Approximate values: calculated results with some random noise added.

Question: For N on O's site next to interstitial H in MgO (Fm-3m), what is the binding energy (N_O^{-1} + H_i^{+1} ⇌ (N_O–H_i)^{0}, isolated defects minus complex) in approximate DFT-r2SCAN? Answer: 2.38 eV.
With exchange and correlation described by approximate DFT-r2SCAN, the (-1/-2) thermodynamic transition level above the valence band edge for an In-for-Hf substitution neighboring a Si-for-Hf substitution in m-hafnium oxide (remark: some electrons of In_Hf–Si_Hf(-2) may be the host's own) is 3.90 eV.
For a film of Sr2Nb2O7 (010) (Cmc21) on SnO (001) (P4/nmm), the band offset CBM(Sr2Nb2O7) − CBM(SnO) at the approximate r²SCAN+rVV10 with HSE06 band edges level of theory is about 0.9 eV.
The entry for Si-site Se at the junction of amorphous Ti0.50Si0.50 with Si (sample no. 14, layer 1, site no. 3, local environment: 4 Ti, 2 Si) records the approximate HSE06+SOC shift in the Schottky barrier for electrons as -0.12 eV.
